## amorphous P58Cu42 oxide
ML-r2SCAN+rVV10 results
remark: a learned potential made the glass
energy of formation: -2.06 eV atom⁻¹

## YAlTi metallic glass (atomic ratio Y:Al:Ti = 53:31:16)
ML-r2SCAN meta-GGA results
remark: a learned potential made the glass
energy of formation: -0.11 eV atom⁻¹

## a-Si–Mg–O–N (31.6 at.% Si, 11.7 at.% Mg, 20.4 at.% O and 36.3 at.% N)
ML-r2SCAN+rVV10 results
remark: a learned potential made the glass
energy of formation: -1.74 eV atom⁻¹

## CoSiC metallic glass (atomic ratio Co:Si:C = 77:7:16)
ML-r2SCAN meta-GGA results
remark: a learned potential made the glass
energy of formation: 0.16 eV atom⁻¹

## a-Si–K–P–Na–O (17.8 at.% Si, 12.2 at.% K, 7.1 at.% P, 2.4 at.% Na and 60.6 at.% O)
ML-r2SCAN+rVV10 results
remark: a learned potential made the glass
energy of formation: -2.69 eV atom⁻¹

## amorphous Si61Zr17B14Al8 oxynitride with 32% N
ML-r2SCAN+rVV10 results
remark: a learned potential made the glass
energy of formation: -2.36 eV atom⁻¹

## a-Si–P–O–N (34.4 at.% Si, 2.2 at.% P, 41.9 at.% O and 21.6 at.% N)
ML-r2SCAN+rVV10 results
remark: a learned potential made the glass
energy of formation: -2.17 eV atom⁻¹

## a-Sn–Ge–In–O (19.7 at.% Sn, 10.2 at.% Ge, 4.1 at.% In and 66 at.% O)
ML-r2SCAN+rVV10 results
remark: a learned potential made the glass
energy of formation: -1.72 eV atom⁻¹

## a-GeAsSe (atomic ratio Ge:As:Se = 33:38:29)
ML-r2SCAN+rVV10 results
remark: a learned potential made the glass
energy of formation: -0.02 eV atom⁻¹

## amorphous Ag10Se77Te13
ML-r2SCAN+rVV10 results
remark: a learned potential made the glass
energy of formation: 0.09 eV atom⁻¹

## a-InAlTe (atomic ratio In:Al:Te = 33:31:36)
ML-r2SCAN+rVV10 results
remark: a learned potential made the glass
energy of formation: -0.28 eV atom⁻¹

## a-Si–Te–O–N (31 at.% Si, 7.3 at.% Te, 32.1 at.% O and 29.6 at.% N)
ML-r2SCAN+rVV10 results
remark: a learned potential made the glass
energy of formation: -1.72 eV atom⁻¹

## a-Zn–Zr–Sc–O–N (23 at.% Zn, 17.4 at.% Zr, 3 at.% Sc, 45.3 at.% O and 11.3 at.% N)
ML-r2SCAN+rVV10 results
remark: a learned potential made the glass
energy of formation: -2.39 eV atom⁻¹

## a-ZrSiAsTe (atomic ratio Zr:Si:As:Te = 14:27:39:20)
ML-r2SCAN+rVV10 results
remark: a learned potential made the glass
energy of formation: -0.18 eV atom⁻¹

## amorphous Si51La38Ti11 oxide
ML-r2SCAN+rVV10 results
remark: a learned potential made the glass
energy of formation: -3.35 eV atom⁻¹

## amorphous B35Hf28H22W15 at 2.634 g/cm³
ML-r2SCAN+rVV10 results
remark: a learned potential made the glass
energy of formation: -0.12 eV atom⁻¹

## a-GeSbSe (atomic ratio Ge:Sb:Se = 62:19:19)
ML-r2SCAN+rVV10 results
remark: a learned potential made the glass
energy of formation: 0.08 eV atom⁻¹

## amorphous Ta40B48O12 at 2.314 g/cm³
ML-r2SCAN+rVV10 results
remark: a learned potential made the glass
energy of formation: -0.61 eV atom⁻¹

## SrFeSi metallic glass (atomic ratio Sr:Fe:Si = 43:35:22, ρ = 2.115 g/cm³)
ML-r2SCAN+rVV10 results
remark: a learned potential made the glass
energy of formation: 0.04 eV atom⁻¹

## a-Ca–Si–P–O (29.1 at.% Ca, 8 at.% Si, 5.1 at.% P and 57.8 at.% O)
ML-r2SCAN+rVV10 results
remark: a learned potential made the glass
energy of formation: -3.20 eV atom⁻¹

## a-GeAsSbTe (atomic ratio Ge:As:Sb:Te = 42:15:16:27)
ML-r2SCAN+rVV10 results
remark: a learned potential made the glass
energy of formation: 0.10 eV atom⁻¹

## a-Ti–Te–O (24 at.% Ti, 9.3 at.% Te and 66.7 at.% O)
ML-r2SCAN+rVV10 results
remark: a learned potential made the glass
energy of formation: -2.66 eV atom⁻¹

## a-PSe (atomic ratio P:Se = 47:53)
ML-r2SCAN+rVV10 results
remark: a learned potential made the glass
energy of formation: 0.02 eV atom⁻¹

## YHf metallic glass (atomic ratio Y:Hf = 86:14)
ML-r2SCAN meta-GGA results
remark: a learned potential made the glass
energy of formation: 0.16 eV atom⁻¹